Output of a DFT surrogate for possibly hypothetical materials:

At the ML-r2SCAN level, a neutral boron vacancy (V<sub>B</sub>) in SrB<sub>2</sub>S<sub>3</sub>O<sub>13</sub> (Pnma) (B-rich growth conditions) shows an E<sub>f</sub> of 9.9 eV.